# Machine-learning estimates for real and hypothetical materials (not simulated directly)

Q: What does ML-r2SCAN+rVV10 give for hexagonal Tc(0001) on trigonal AgScSe2(10-12) (remark: this method failed a lab check)?
A: The ideal work of separation is 2.04 J/m^2.

Q: What does ML-r2SCAN+rVV10 give for cubic Y2O3(110) on rhombohedral Al2O3(0001) (remark: this method failed a lab check)?
A: The ideal work of separation is 2.82 J/m^2.

Task: estimate the ML-r2SCAN+rVV10 result for cubic PrHg(100) on orthorhombic CoB(110) (remark: this method failed a lab check).
Answer: ideal work of separation 3.61 J/m^2

Task: estimate the ML-r2SCAN+rVV10 result for orthorhombic ScSi(111) on hexagonal MoSe2(0001) (remark: this method failed a lab check).
Answer: ideal work of separation 0.54 J/m^2